# Machine-learning estimates for known or invented materials

We ran ML-r²SCAN on Pr<sub>2</sub>PtP<sub>3</sub> (No. 69) and found that its interband ε2 (0.75 eV) is 16.

We ran ML-r²SCAN on La<sub>4</sub>FeOS<sub>6</sub> (No. 186) and found that its highest phonon frequency is 407 cm-1.

When FrSbO<sub>3</sub> (No. 201) is calculated with ML-r2SCAN + spin-orbit coupling, the r2SCAN gap with the coupling is 2.3 eV.

When W2O5 (C2/c) is calculated with ML-r²SCAN, the reflectance (dip in reflectance) is 10 %.

We ran ML-r²SCAN on ZrIrAu (No. 129) and found that its resistivity times mean free path along worst axis is 23 ×10⁻¹⁶ Ω m².

When HfMoO<sub>5</sub> (No. 15) is calculated with ML-r²SCAN, the vibrational free energy (100 K) is 66 meV/atom.

We ran ML-r²SCAN on YZr<sub>2</sub>Co<sub>3</sub> (No. 123) and found that its interband ε2 (5 eV) is 11.

We ran ML-r²SCAN on LiGa<sub>3</sub>Fe<sub>2</sub>Ni (No. 11) and found that its predicted band gap with spin-orbit coupling is 0.0 eV.

We ran ML-r2SCAN+U on CuCoSeO<sub>6</sub> (No. 7) and found that its distance to the next conduction band of its spin is 0.0 eV.

We ran ML-r2SCAN+rVV10 on CrO<sub>3</sub>Ba<sub>3</sub>H<sub>6</sub>S<sub>6</sub> (No. 148) and found that its electron density of states mass is 6 m_e.

We ran ML-r2SCAN+rVV10 on SrLa5Te8 (I-4) and found that its interband ε2 (2 eV) is 2.2.

When CeYRh<sub>2</sub>In<sub>4</sub> (No. 38) is calculated with ML-r²SCAN, the width of hyperbolic range is 0.00 eV.

When a neutral oxygen vacancy in Ra<sub>2</sub>AuO<sub>3</sub> (No. 71) is calculated with ML-r2SCAN+rVV10, the change of the net moment by a vacancy is 0.00 μB.

When Co2VSn (Fm-3m) is calculated with ML-r²SCAN, the permittivity at 633 nm (ε1) is 22.

When Os<sub>4</sub>Si<sub>7</sub> (No. 8) is calculated with ML-r²SCAN, the volume is 14 Å³/atom.

When SrBi<sub>2</sub>S<sub>4</sub> (No. 88) is calculated with ML-r²SCAN, the volume is 27 Å³/atom.

We ran ML-r2SCAN+U on CuZn3Fe8O16 (C2) and found that its predicted least direct gap is 1.2 eV.

When V<sub>2</sub>Tc<sub>2</sub>CoSi (No. 164) is calculated with ML-r²SCAN, the states at Fermi level with spin-orbit coupling is 0.51 per eV per atom.

When a neutral oxygen vacancy in Nd<sub>3</sub>InO<sub>6</sub> (No. 36) is calculated with ML-r²SCAN (remark: 4f moments left out), the change of the net moment by a vacancy is 0.00 μB.

When La2IrSi3 (Fmmm) is calculated with ML-r²SCAN, the least unscreened plasma energy over polarisations is 1.7 eV.

When TbInCuBiSe5 (P4/nmm) is calculated with ML-r2SCAN shifted to the HSE06 gap + spin-orbit coupling, the refractive index at 589 nm (along c) is 4.1.

We ran ML-r2SCAN+rVV10 on ordered SnTe<sub>0.5</sub>S<sub>0.5</sub> (No. 11) (for T = 300 K) and found that its lattice thermal conductivity (c) is 0.5 W/(m K).

We ran ML-r²SCAN on Lu<sub>2</sub>Ti<sub>2</sub>SnO<sub>9</sub> (No. 25) and found that its Young's modulus is 208 GPa.

When Ba<sub>5</sub>CaAs<sub>2</sub>O<sub>11</sub> (No. 5) (for T = 300 K) is calculated with ML-r²SCAN, the median lifetime (heat carriers) is 6 ps.